Learned estimates of DFT results (not simulated directly):

Formula & Space group & Case & Method & Remark & Result \\
\hline
Ni on c-BN(001) & - & - & ML-r2SCAN meta-GGA & - & interfacial energy 4.07 J m-2 \\
CdP2O6(001) surface & No. 15 & - & ML-r²SCAN+U & - & γ_surf 0.74 J m-2 \\
BP(110) covered by Ta5Si3 & - & - & ML-r2SCAN meta-GGA & - & interfacial energy 2.01 J m-2 \\
ScKF4 & No. 147 & - & ML-r²SCAN+rVV10 & - & ΔHf -3.89 eV per atom \\
Pt6CsSe7(21-31) surface & No. 148 & - & ML-r2SCAN meta-GGA & - & γ_surf 0.51 J m-2 \\
Rb3BeAlSi2O8 & P21212 & at 300 K & ML-r2SCAN meta-GGA & - & kL (no isotope scattering) 1.60 W m⁻¹ K⁻¹ \\
MgP2 & No. 33 & - & ML-r2SCAN meta-GGA & - & static dielectric constant ε0 8.5 \\
Al0.5625Ga0.4375As0.25Sb0.75/Al0.4375In0.5625P interface, coherently strained to (001)-oriented GaAs & - & - & ML-HSE06+SOC & this method failed a lab check & CBO (In0.5625Al0.4375P relative to Al0.5625Ga0.4375As0.25Sb0.75) 0.04 eV \\
CuPt2Sc & No. 139 & - & ML-r2SCAN meta-GGA & - & ħω_p 5.40 eV \\
Ba(110) on LaAlO3(10−14) (rhombohedral perovskite structure) & - & - & ML-r²SCAN+rVV10 & this method failed a lab check & interface separation energy 1.02 J m-2 \\
NbN2 & No. 13 & - & ML-r2SCAN meta-GGA & - & ħω_p 2.06 eV \\
interface between Al(111) and lithium niobate-structured LiTaO3(10−10) & - & - & ML-r²SCAN+rVV10 with HSE06 band edges & - & Schottky barrier height for electrons 0.71 eV \\
InGaAl2O6 & C2/c & Y on In's site & ML-r²SCAN with HSE06 band edges & further charges may be stable & (+/0) thermodynamic transition level above the valence band edge 0.70 eV \\
Be2ZnSeS2 & No. 36 & - & ML-HSE06 hybrid DFT & - & predicted Eg 4.29 eV \\
InCd2KS4 & No. 23 & - & ML-r²SCAN+rVV10 & - & electron band mass 0.266 m₀ \\
crystalline Hf3NbN4/ZrO2, with 4.5 interfacial O atoms per nm² & - & - & ML-r2SCAN meta-GGA & a learned potential made the glass; this method failed a lab check & eWF 4.04 eV \\